As a reference point, IMn₂P₃ has an ML-estimated highest phonon frequency of 510 cm⁻¹.
As a reference point, Yb0.5Nd0.5 has an ML-estimated highest phonon frequency of 99 cm⁻¹.
As a reference point, CsAuC2N2 has an ML-estimated highest phonon frequency of 2300 cm⁻¹.